Neural-network predictions for materials that may not exist:

compound; space group; system; functional; remark; result
P63/mmc MoS2(0001) on P-3m1 MgAl2C2(0001); -; -; ML-r2SCAN+rVV10; this method failed a lab check; work of separation (WoS) 0.53 J/m²
cubic perovskite CaMnO3; -; -; ML-r2SCAN+U and HSE06; -; static k value 85
Na3KGa4O8; P212121; temperature: 300; ML-r2SCAN+rVV10; -; κ_L (avg., isotopically pure, 300 K, r2SCAN-BTE) 1.76 W/m·K
interface between VN and 3C-SiC(001); -; -; ML-r²SCAN; -; energy per unit interface area 1.11 J/m²
amorphous tantalum aluminum silicon oxide (Al/(Ta+Al+Si) = 0.24, Si/(Ta+Al+Si) = 0.17); -; -; ML-r²SCAN; a learned potential made the glass; zero-frequency dielectric constant 11.5
interface between NiZn and CdS(10-10); -; -; ML-r²SCAN; -; energy per unit interface area 0.74 J/m²
amorphous Te-In-Sb-S (22 at.% In, 16 at.% Sb and 13 at.% S, balance Te); -; -; ML-r2SCAN with HSE06's shift; "a learned potential made the glass; this method failed a lab check"; predicted band gap energy by the Tauc method 0.94 eV
hexagonal TiNb3Os2; #193; (11-22)-oriented surface; an ML model of the study of adsorption in HSE06+D4 (starting from r2SCAN's structures); -; E_ads(F) from HSE06+D4 -2.47 eV
rhombohedral BaZrN2; #166; -; ML-r²SCAN; without LO-TO splitting; maximum zone-center phonon frequency (no LO-TO splitting) 565 cm^-1
Mo3Nb on amorphous ZrO2 with 7 O/nm² between them; -; -; ML-r²SCAN; a learned potential made the glass; work of separation with slabs frozen at the interface geometry 2.99 J/m²
amorphous AlBON (25.8 at.% Al, 16.5 at.% B, 46.2 at.% O and 11.5 at.% N); -; -; ML-r2SCAN with HSE06's shift; "a learned potential made the glass; this method failed a lab check"; predicted band gap energy by the Tauc method 5.54 eV
Li2SrHfF8; I-4; -; ML-r²SCAN; -; electron effective mass m* 19.0 m_0